Estimates from a network trained on simulations for real and hypothetical materials (not calculations).

We ran ML-HSE06 on Ho on the Hf site in monoclinic hafnium dioxide (P21/c) (remark: further charges may be stable; 4f levels left out) and found that its charge-state transition level (0/1−) referenced to the VBM is 0.52 eV. When Sn on the O site in rhombohedral dilead trioxide (R-3) is calculated with ML-r2SCAN+rVV10 with HSE06 band edges (remark: further charges may be stable), the charge-state transition level (0/1−) referenced to the VBM is 1.53 eV. When an Ag vacancy defect in hexagonal CaAgP (calcium silver phosphide) (P63/mmc) is calculated with ML-HSE06 (remark: further charges may be stable), the charge-state transition level (0/1−) referenced to the VBM is 0.00 eV. We ran ML-HSE06 on Cu on Sc's site in CsBa2ScU2WO12 (Pm) (remark: further charges may be stable) and found that its charge-state transition level (0/1−) referenced to the VBM is 0.71 eV. When Al on Au's site in Au2(SeO3)2(SeO4) (Cmc21) is calculated with ML-HSE06 (remark: further charges may be stable), the charge-state transition level (0/1−) referenced to the VBM is 2.44 eV. We ran ML-HSE06 on Ag on the Zn site in orthorhombic Sc2MgZnTe5 (scandium magnesium zinc telluride) (Cmc21) (remark: further charges may be stable) and found that its charge-state transition level (0/1−) referenced to the VBM is 0.00 eV. When a Mg vacancy defect in tetragonal magnesium indium telluride (P-42m) is calculated with ML-HSE06 (remark: further charges may be stable), the charge-state transition level (0/1−) referenced to the VBM is 0.59 eV. When interstitial H in tetragonal lead titanium oxide (P4mm) is calculated with ML-HSE06 (remark: further charges may be stable), the charge-state transition level (0/1−) referenced to the VBM is 3.08 eV.